Approximate values: calculated results with some random noise added.

Estimated energy barrier for three-dimensional migration for interstitial Cu (Cuᵢ) diffusion in rock-salt magnesia (singly positive) (approximate HSE06): about 0.61 eV.
If you need the migration energy barrier E_mig (for transport at least along [1 2 0]) for vacancy-assisted diffusion of substitutional Sb on Si sites in 4H-silicon carbide (doubly negative, unpaired electrons: 1), approximate r2SCAN gives about 2.6 eV.
The energy barrier for three-dimensional migration that approximate r2SCAN assigns to interstitial Ru (Ruᵢ) diffusion in zinc-blende ZnS (net charge 0, unpaired electrons: 2) is 1.17 eV.
Question: For F migration by the interstitial mechanism in Ru (P63/mmc, hcp), what is the migration energy along [0 0 1] in approximate r2SCAN? Answer: about 0.72 eV.
